{"compound": "TiGeVO6", "space_group": "P-42_1m, No. 113", "method": "ML-r2SCAN+U", "modulus of elasticity in shear [GPa]": 134}